At the ML-r²SCAN level, KEuSb (space group Pnma) (remark: probably metallic, and in good metals electrons carry most of the heat) shows a minimum lattice thermal conductivity of 0.31 W/(m K).
At the ML-r²SCAN level, trigonal Sr₂La₄Si₇S₉O₁₃ (space group P321) shows a minimum lattice thermal conductivity of 0.9 W/(m K).
According to ML-r2SCAN+rVV10, trigonal In₂Sb₂Se₅ (space group P-3m1) (remark: probably metallic, and in good metals electrons carry most of the heat) has a minimum lattice thermal conductivity of 0.42 W/(m K).
At the ML-r²SCAN level, trigonal NbVCo₂Ru₂Pt₂ (space group P-3m1) (remark: probably metallic, and in good metals electrons carry most of the heat) shows a minimum lattice thermal conductivity of 1.1 W/(m K).